These calculated values have been blurred a little, so none is exact.

At the approximate DFT (r2SCAN) level, the grain-boundary segregation free energy ΔG_seg for the Au host with B solute at T = 500 K is -0.1 eV.
For a system consisting of F on O's site next to F on O's site in alpha-quartz GeO2 (P3121), the approximate hybrid DFT (HSE06) E_b (energy cost of separating the pair) for E_F at midgap is about -0.8 eV.
For reference, the approximate hybrid DFT (HSE06) E_b (energy cost of separating the pair) for (F_O–Ti_Hf) (q = +1) formed from F_O (q = +1) + Ti_Hf (q = 0) for F_O–Ti_Hf in zircon-type HfSiO4 is 0.3 eV.
If approximate HSE06 (Ansatz, unrelaxed) is used for B substituting for Ge in plane 4 (site 3, 3 Ge and 1 Si neighbors) at the a-Ti0.50(Si,Ge)0.50/Si0.5Ge0.5 interface, sample 3, the resulting impurity segregation energy from the bulk is 0.0 eV.
Evaluating the Φ_Bp for a TaPt2/InAlP2(110) Schottky contact (remark: this method failed its lab check) with approximate r²SCAN with HSE06 band edges gives about 0.9 eV.
The entry for Al on Si's site next to F on O's site in ZrSiO4 (I41/amd) records the approximate hybrid DFT (HSE06) charge-state transition level (0/−) under the CBM as -0.03 eV.
Based on approximate HSE06+SOC, the CBO (GaAs0.875Sb0.125 relative to Al0.4375Ga0.5625As) for the interface of Al0.4375Ga0.5625As with GaAs0.875Sb0.125 on a (001) GaAs substrate is estimated at about -0.21 eV.
Entry for C on P's site next to Cd on In's site in zinc-blende InP (F-43m) (remark: C_P–Cd_In can rearrange into a lower defect): approximate hybrid DFT (HSE06) charge-state transition level (−/2−) under the CBM = about 1.01 eV.
